Estimates for ideal, clean interfaces

We ran surrogate r²SCAN+rVV10 on a film of Im-3m Nb(110) on Fm-3m Al(110) and found that its work of separation W$_{sep}$ is 3.66 J/m2.
We ran surrogate r²SCAN+rVV10 on a film of Pm-3m RbCaF$_3$(100) on P6$_3$mc BeO(11-20) and found that its work of separation W$_{sep}$ is 1.15 J/m2.
We ran surrogate r²SCAN+rVV10 on a film of I4/mmm MoSi$_2$(101) on P6$_3$/mmc Ti(0001) and found that its work of separation W$_{sep}$ is 4.54 J/m2.
We ran surrogate r²SCAN+rVV10 on a film of P2$_1$/m Nb$_2$Se$_3$(10-1) on I4$_1$/amd CaCrO$_4$(101) (remark: this method failed a lab check: work of separation) and found that its work of separation W$_{sep}$ is 0.53 J/m2.
We ran surrogate r²SCAN+rVV10 on a film of Fm-3m Ca(110) on Pna2$_1$ CdP$_2$(100) (remark: this method failed a lab check: work of separation) and found that its work of separation W$_{sep}$ is 1.71 J/m2.
When a film of R-3m MoB$_2$(01-12) on P-3m1 HfS$_2$(0001) is calculated with surrogate r²SCAN+rVV10 (remark: this method failed a lab check: work of separation), the work of separation W$_{sep}$ is 1.16 J/m2.
We ran surrogate r²SCAN+rVV10 on a film of Pm-3m Ba$_3$SnO(110) on P6$_3$/mmc Er(0001) and found that its work of separation W$_{sep}$ is 0.95 J/m2.
We ran surrogate r²SCAN+rVV10 on a film of Pm-3m LaB$_6$(111) on Pnma SrCaSi(101) (remark: this method failed a lab check: work of separation) and found that its work of separation W$_{sep}$ is 1.29 J/m2.
When Fd-3m LaRh2(100) on Fm-3m RbBr(100) is calculated with surrogate r²SCAN+rVV10 (remark: this method failed a lab check: work of separation), the work of separation W$_{sep}$ is 0.49 J/m2.
We ran surrogate r²SCAN+rVV10 on Sb(0001) on LaInO3(100) (orthorhombic perovskite structure) (remark: this method failed a lab check: a work of adhesion's change between two substrates) and found that its work of separation W$_{sep}$ is 0.53 J/m2.
When a film of P-3m1 ZrTe$_2$(0001) on R-3c LaAlO$_3$(0001) is calculated with surrogate r²SCAN+rVV10 (remark: this method failed a lab check: work of separation), the work of separation W$_{sep}$ is 0.3 J/m2.
When Fm-3m CaO(100) on Fm-3m CaSe(100) is calculated with surrogate r²SCAN+rVV10, the work of separation W$_{sep}$ is 0.47 J/m2.
When P4/mcc TaTe4(100) on Fm-3m Mg2Sn(110) is calculated with surrogate r²SCAN+rVV10 (remark: this method failed a lab check: work of separation), the work of separation W$_{sep}$ is 0.76 J/m2.
We ran surrogate r²SCAN+rVV10 on Pm-3m Ti3AlN(110) on P42/mnm V8N(110) and found that its work of separation W$_{sep}$ is 4.99 J/m2.
When a film of R-3m RbDyO$_2$(10-11) on C2/c ZnSiO$_3$(110) is calculated with surrogate r²SCAN+rVV10, the work of separation W$_{sep}$ is 1.13 J/m2.
We ran surrogate r²SCAN+rVV10 on a film of Fm-3m HoS(100) on I4$_1$/amd Sn(101) and found that its work of separation W$_{sep}$ is 1.09 J/m2.